Machine-learning estimates, not calculations

| Crystal | Method | Remark | Interface separation energy [J m-2] |
|---|---|---|---|
| film of hexagonal Ti(10$\bar{1}$1) on tetragonal AgGaSe$_{2}$(103) | estimated r2SCAN+rVV10 | this method failed a lab check: work of separation | 3.02 |
| film of β-Ta$_{2}$N(11$\bar{2}$$\bar{1}$) on tetragonal ZrO$_{2}$(001) | estimated r2SCAN+rVV10 | this method failed a lab check: work of separation | 2.12 |
| I41md NbAs(001) on Fm-3m KBr(100) | estimated r2SCAN+rVV10 | this method failed a lab check: work of separation | 0.61 |
| film of hexagonal Sc$_{2}$O$_{2}$S(0001) on hexagonal InN(0001)B | estimated r2SCAN+rVV10 | - | 1.7 |